Machine-learning estimates, not calculations

ferroelectric orthorhombic HfO2, In on the Hf site paired with an O_i interstitial; estimated HSE06 (remark: shallow levels aren't counted); +1/-1 transition level relative to the CBM (downward) 4.87 eV
wurtzite AlN, Mo on Al's site next to Sc on Al's site; ML-HSE06 (remark: shallow levels aren't counted); transition level below conduction band (+2/+1) 3.69 eV
c-Si, substitutional tungsten on the silicon sublattice paired with interstitial manganese; ML-estimated HSE06 (remark: shallow levels aren't counted); +2/+1 level below the conduction band minimum 0.84 eV
monoclinic ZrO2, N_O-O_i complex; estimated HSE06 (remark: shallow levels aren't counted); CBM-referenced depth of ε(+3/+2) 3.44 eV
quartz-type GeO2, one N atom in place of a host O atom and an interstitial F atom on neighbouring sites; surrogate HSE06 (remark: shallow levels aren't counted); ε(-1/-2) measured down from the conduction band edge 0.98 eV
rock-salt MgO, La on Mg's site next to Li on Mg's site; surrogate HSE06 (remark: shallow levels aren't counted); +1/0 thermodynamic level below the CBM 6.44 eV
θ-Al2O3, interstitial H and one Ca atom in place of a host Al atom side by side; ML-estimated HSE06 (remark: shallow levels aren't counted); 0/-2 thermodynamic level below the CBM 1.59 eV
bixbyite In2O3, 1NN complex of an interstitial Cr atom with a single Ba atom replacing In; ML-estimated HSE06 (remark: shallow levels aren't counted); transition level below conduction band (+3/+2) 2.44 eV
HfZrO4 [Pc], nearest-neighbour configuration of Ti at a site normally held by Zr and the In-on-Zr substitution, an ordered alloy; ML-estimated HSE06 (remark: shallow levels aren't counted); -2/-3 thermodynamic level below the CBM 0.28 eV